Machine-learning estimates (not simulated directly)

## hafnium disulfide monolayer supported on zirconium ditelluride
ML-r²SCAN+rVV10 with HSE06 band edges results
remark: this method failed a lab check
Schottky barrier to the conduction band: 0.29 eV

## antimonene monolayer supported on platinum (111)
ML-r²SCAN+rVV10 with HSE06 band edges results
remark: this method failed a lab check
Schottky barrier to the conduction band: 0.98 eV

## palladium disulfide monolayer supported on purple plague (111)
ML-r²SCAN+rVV10 with HSE06 band edges results
remark: this method failed a lab check
Schottky barrier to the conduction band: 0.65 eV

## germanium monosulfide monolayer supported on platinum (111)
ML-r²SCAN+rVV10 with HSE06 band edges results
remark: this method failed a lab check
Schottky barrier to the conduction band: 1.17 eV